Neural-network predictions for materials that may not exist.

Calculations on amorphous Ge3Se74Zr23 with ML-r2SCAN with HSE06's shift (remark: a learned potential made the glass; this method failed a lab check) yield an estimated optical band gap (Tauc) of 1.59 eV.

With ML-r2SCAN with HSE06's shift, we obtain for a-Sb9Ge13Te49Se29 (remark: a learned potential made the glass; this method failed a lab check) an estimated optical band gap (Tauc) of 0.84 eV.

Calculations on amorphous Si71B24Al5 oxynitride with 56% N with ML-r2SCAN with HSE06's shift (remark: a learned potential made the glass; this method failed a lab check) yield an estimated optical band gap (Tauc) of 4.95 eV.

Calculations on a-Ga6Sn6Te74S14 with ML-r2SCAN with HSE06's shift (remark: a learned potential made the glass; this method failed a lab check) yield an estimated optical band gap (Tauc) of 0.47 eV.

With ML-r2SCAN with HSE06's shift, we obtain for amorphous Ba34Si22Hf22Ti22 oxide (remark: a learned potential made the glass; this method failed a lab check) an estimated optical band gap (Tauc) of 4.71 eV.

Calculations on a-Hf0.78Zr0.12Si0.1O0.781N0.813 with ML-r2SCAN with HSE06's shift (remark: a learned potential made the glass; this method failed a lab check) yield an estimated optical band gap (Tauc) of 3.26 eV.

With ML-r2SCAN with HSE06's shift, we obtain for amorphous Al21Sb10Te69 (remark: a learned potential made the glass; this method failed a lab check) an estimated optical band gap (Tauc) of 0.87 eV.

Calculations on amorphous 84.5SiO2–7Ta2O5–8.6SrO (mol%) with ML-r2SCAN with HSE06's shift (remark: a learned potential made the glass; this method failed a lab check) yield an estimated optical band gap (Tauc) of 5.53 eV.

With ML-r2SCAN with HSE06's shift, we obtain for amorphous Ge70Ga23Fe7 oxide (remark: a learned potential made the glass; this method failed a lab check) an estimated optical band gap (Tauc) of 4.18 eV.

Calculations on a-B0.52Ti0.48O1.353N0.258 with ML-r2SCAN with HSE06's shift (remark: a learned potential made the glass; this method failed a lab check) yield an estimated optical band gap (Tauc) of 3.69 eV.

Calculations on amorphous 33.3La2O3–37.3ZrO2–29.3HfO2 (mol%) with ML-r2SCAN with HSE06's shift (remark: a learned potential made the glass; this method failed a lab check) yield an estimated optical band gap (Tauc) of 5.27 eV.

With ML-r2SCAN with HSE06's shift, we obtain for amorphous Sb19Ge81 (remark: a learned potential made the glass; this method failed a lab check) an estimated optical band gap (Tauc) of 0.29 eV.